| crystal | symmetry | system | method | result |
|---|---|---|---|---|
| trigonal BaCa2P2 | P-3m1 | at 300 K | ML-r²SCAN+rVV10 | phonon frequency below which 50% of the heat is carried 46 1/cm |
| tetragonal Hf2Mg2Tl2Cd8O15 | P-4 | - | ML-r²SCAN shifted to the HSE06 gap | refractive index at a wavelength of 589 nm 2.3 |
| Ba2In6SiSn3Au22 | I4/mmm | - | ML-DFT-r2SCAN | cohesive energy per atom 3.4 eV atom⁻¹ |
| Gd3AlTe2 | Immm | (001) surface | ML-r²SCAN+rVV10 | tensile surface stress τ averaged over in-plane directions 0.6 N/m |